{"formula": "melt-quenched amorphous Si-Al-Ta-O-N (cation ratio Si:Al:Ta = 53:34:13, N/(N+O) = 0.3)", "xc": "ML-r2SCAN", "remark": "a learned potential made the glass", "predicted E_gap (incl. tail states) [eV]": 2.84}
{"formula": "Pt2NiSi", "sg": "Fmmm", "case": "(012) surface", "xc": "an ML model of the study of adsorption in HSE06 (starting from r2SCAN's structures)", "ΔE_ads(CO) at the HSE06 level [eV]": -1.84}